Surrogate-model predictions (not simulated directly)

With ML-DFT-r2SCAN, we obtain for LiIn(CN₂)₂(010) (space group Pbcn) a specific surface energy of 0.51 J m-2. Calculations on the rubidium vanadium fluoride Rb₄VF₆ (space group R3̄c) with ML-r2SCAN+U+rVV10 yield an incompressibility of 34.3 GPa. With ML-DFT-r2SCAN, we obtain for the lead plutonium hafnium oxide PbPuHf₂O₈ (space group C2/m) an electron effective mass of 9.6 m_e. With ML-r2SCAN with HSE06's shift, we obtain for a-Ga₀.₇₄Sr₀.₂₆Ox (remark: a learned potential made the glass; this method failed a lab check) an estimated optical band gap (Tauc) of 3.66 eV. With an ML model of a dielectric-dependent hybrid + SOC, we obtain for KTaO3/BaSn0.5Ge0.5O3 on AgNbO3(001) (remark: this method failed a lab check) a valence band offset E_v(first layer) − E_v(second layer) of -0.22 eV. With an ML model of the study of adsorption in HSE06+D4 (starting from r2SCAN+rVV10's structures), we obtain for a (100) slab of barium zirconium sulfide BaZrS₃ (space group Cmcm) an oxygen adsorption energy E_ads at the HSE06-D4 level of 1.31 eV. Calculations on Ag2UF6 (space group P-31m) with ML-r2SCAN+rVV10 yield an effective mass of a hole (m*_h) of 13.1 m_e. With an ML model of a dielectric-dependent hybrid + SOC, we obtain for the LaGaO₃/La₀.₅Y₀.₅Sc₀.₅In₀.₅O₃ heterojunction, (001) orientation, at the in-plane lattice constant of BiIn₀.₅Y₀.₅O₃ (remark: this method failed a lab check) a conduction band offset E_c(second layer) − E_c(first layer) of 0.91 eV.